Surrogate-model predictions

* tetragonal Ta2Ni (101)/face-centered cubic Pt (111) interface: ML-predicted r2SCAN+rVV10 work of separation 5.87 J/m²
* orthorhombic Ag3Sn (100)/cubic Ar (100) interface: ML-predicted r2SCAN+rVV10 (remark: this method failed a lab check: work of separation) work of separation 0.15 J/m²